* KCdBe<sub>3</sub>F<sub>9</sub> (P-6c2): ML-r²SCAN largest clamped film e31f 0.127 C/m²